Rough figures, taken from calculations and perturbed at random

- rutile SnO2 in P42/mnm, F on O's site next to a vacancy of O: approximate HSE06 position of the +3/+1 level above the VBM 2.22 eV
- bulk hexagonal BN, nearest-neighbor pair of a Mg atom occupying a B site and a Mg atom occupying a B site: approximate HSE06 (remark: Mg_B–Mg_B(+2) can rearrange into a lower defect; the host may rearrange around Mg_B–Mg_B(+2); the host may rearrange around Mg_B–Mg_B(+1); Mg_B–Mg_B can rearrange into a lower defect) position of the +2/+1 level above the VBM 0.67 eV
- C in Fd-3m, S_C-C_i complex: approximate HSE06 +2/+1 level, VBM-referenced 0.41 eV
- silicon, Au_Si-N_Si complex: approximate HSE06 0/-1 ionization level above the VBM 0.66 eV
- zinc-blende GaP in F-43m, nearest-neighbor pair of a Si_Ga substitution and nitrogen replacing a phosphorus atom: approximate HSE06 energy of the 0/-1 transition above the valence band top 1.91 eV
- anatase (TiO2), Nb on Ti's site next to a vacancy of Ti: approximate HSE06 (remark: the host may rearrange around Nb_Ti–v_Ti(+2); the host may rearrange around Nb_Ti–v_Ti(+1)) transition level above valence band (+2/+1) 1.06 eV
- α-Al2O3 in R-3c, lanthanum substituting for aluminum: approximate HSE06 +2/+1 charge-state transition energy above the VBM 0.61 eV
- HfZrO4 in Pc, one F atom in place of a host O atom directly beside the H_i defect, an ordered alloy: approximate HSE06 +2/0 thermodynamic level (from VBM) 3.93 eV
- rock-salt MgO, Li on Mg's site next to a vacancy of Mg: approximate HSE06 (remark: the host may rearrange around Li_Mg–v_Mg(+1)) transition level above valence band (+1/0) 0.84 eV
- low quartz (SiO2), H interstitial as a nearest neighbour of substitutional Hf on the Si site: approximate HSE06 ε(+1/-1) − E_V 4.68 eV
- wurtzite GaN in P63mc, As on N's site next to Li on Ga's site: approximate HSE06 (remark: As_N–Li_Ga(+4) can rearrange into a lower defect; As_N–Li_Ga(+4) may not be converged; As_N–Li_Ga(+2) can rearrange into a lower defect; As_N–Li_Ga(+2) has rearranged away from the named sites; As_N–Li_Ga can rearrange into a lower defect; a lower state of As_N–Li_Ga(+4) may be missing) +4/+2 level, VBM-referenced -0.03 eV
- crystalline InGaZnO4, with Ga and Zn ordered in rows, one H atom in an interstitial position in the first coordination shell of an interstitial F atom: approximate HSE06 (remark: F_i–H_i(+2) is lower with its parts further apart; the host may rearrange around F_i–H_i(+2)) energy of the +2/+1 transition above the valence band top 0.06 eV
- wurtzite AlN in P63mc, titanium replacing an aluminum atom next to interstitial hydrogen: approximate HSE06 -1/-2 level, VBM-referenced 5.53 eV
- cubic Sc2O3 in Ia-3, Al_Sc-V_O pair: approximate HSE06 (remark: at or just beyond a band edge in HSE06) location of ε(-1/-2) above the valence band edge 5.97 eV
- ZrSiO4 in I41/amd, nearest-neighbor pair of P substituting for Si and Al replacing a Si atom: approximate HSE06 position of the +1/0 level above the VBM 0.67 eV
- β-Ga2O3 in C2/m, Fe on Ga's site next to interstitial Li: approximate HSE06 E(+1/0) − E_VBM 3.36 eV
- β-Si3N4, O at an interstitial site as a nearest neighbour of one C atom in place of a host N atom: approximate HSE06 thermodynamic charge transition level (0/-1) from the valence band 1.63 eV
- wurtzite BeO in P63mc, B_Be substitution paired with B substituting for Be: approximate HSE06 position of the -1/-2 level above the VBM 8.34 eV
- rhombohedral LaAlO3, 1NN complex of one Mg atom in place of a host Al atom with Ca substituting for La: approximate HSE06 (remark: the host may rearrange around Ca_La–Mg_Al(+1)) +1/0 ionization level above the VBM -0.02 eV
- monoclinic HfO2, 1NN complex of substitutional Sn on the Hf site with Y substituting for Hf: approximate HSE06 transition level above valence band (-1/-3) 4.72 eV
- zinc-blende GaAs, vacancy on the Ga sublattice and N substituting for As side by side: approximate HSE06 -1/-2 level relative to the VBM 0 eV
- c-In2O3, Be on the In site: approximate HSE06 (remark: the host may rearrange around Be_In(+1)) +1/0 level relative to the VBM 0.91 eV
- 4H-SiC, C vacancy beside Si substituting for C: approximate HSE06 (remark: Si_C–v_C can rearrange into a lower defect) +2/+1 level, VBM-referenced 0.94 eV
- Si2N2O in Cmc21, B on Si's site next to B on Si's site: approximate HSE06 (remark: the host may rearrange around B_Si–B_Si(+1); the host may rearrange around B_Si–B_Si(0)) +1/0 charge-state transition energy above the VBM 1.33 eV
- rutile GeO2, nearest-neighbour pair of the O vacancy and a single Ga atom replacing Ge: approximate HSE06 (+1/-1) level measured from the valence band maximum 3.07 eV
- A-type La2O3, complex of substitutional Ge on the La site and the N-on-O substitution at nearest-neighbour separation: approximate HSE06 (remark: the host may rearrange around Ge_La–N_O(-2)) transition level above valence band (0/-2) 3.33 eV
- bixbyite Y2O3, substitutional Si on the Y site with Hf on the Y sublattice as its nearest neighbour: approximate HSE06 ε(-1/-2) − E_V 5.35 eV
- zinc-blende ZnSe, vacancy of Zn next to interstitial H: approximate HSE06 (remark: the host may rearrange around v_Zn–H_i(+1)) transition level for +1/-1 relative to the VBM 0.46 eV
- hafnon (HfSiO4), complex of lanthanum on the hafnium site and a titanium atom occupying a hafnium site: approximate HSE06 +2/+1 charge-state transition energy above the VBM 0.22 eV
- monoclinic ZrO2 in P21/c, Cl_O substitutional defect immediately neighbouring Sr occupying one Zr site: approximate HSE06 (remark: Cl_O–Sr_Zr(+1) has rearranged away from the named sites; the host may rearrange around Cl_O–Sr_Zr(+1)) +3/+1 level relative to the VBM 1.04 eV